Predictions of a model fitted to DFT for real and hypothetical materials:

ML-r²SCAN+rVV10 run on amorphous 63ZrO₂·27.4Al₂O₃·9.6La₂O₃ (remark: a learned potential made the glass) finished: elastic modulus = 128 GPa
ML-r²SCAN run on Ni₈₅Ta₃P₁₂ metallic glass (remark: a learned potential made the glass; the modulus is about 15% above a fully relaxed glass's) finished: elastic modulus = 124 GPa
ML-r²SCAN+rVV10 run on amorphous B39H35N26 at 1.916 g/cm³ (remark: a learned potential made the glass) finished: elastic modulus = 139 GPa
ML-r²SCAN+rVV10 run on amorphous Ta67La21Si12 oxide (remark: a learned potential made the glass) finished: elastic modulus = 83 GPa
ML-r²SCAN run on Al₅₂Cu₃₀Zr₁₈ metallic glass (remark: a learned potential made the glass; the modulus is about 15% above a fully relaxed glass's) finished: elastic modulus = 117 GPa
ML-r²SCAN+rVV10 run on a-Co₂₅Si₇₅ (ρ = 2.397 g/cm³) (remark: a learned potential made the glass) finished: elastic modulus = 140 GPa
ML-r²SCAN+rVV10 run on amorphous 81ZrO₂·10.1Y₂O₃·8.9B₂O₃ (remark: a learned potential made the glass) finished: elastic modulus = 127 GPa
ML-r²SCAN+rVV10 run on amorphous 40.8La₂O₃·25.4SnO₂·21.1WO₃·12.7SiO₂ (remark: a learned potential made the glass) finished: elastic modulus = 78 GPa
ML-r²SCAN+rVV10 run on amorphous Pb63Hf19Si13La5 oxide (remark: a learned potential made the glass) finished: elastic modulus = 44.2 GPa
ML-r²SCAN+rVV10 run on a-Si₀.₄₈Al₀.₄In₀.₁₂O₀.₈₃₄N₀.₆₀₄ (remark: a learned potential made the glass) finished: elastic modulus = 159 GPa
ML-r²SCAN+rVV10 run on amorphous 49.7HfO₂·18.3Nb₂O₅·12.4Y₂O₃·19.6SiO₂ (remark: a learned potential made the glass) finished: elastic modulus = 106 GPa
ML-r²SCAN+rVV10 run on amorphous In46Si45Zn9 oxide (remark: a learned potential made the glass) finished: elastic modulus = 86 GPa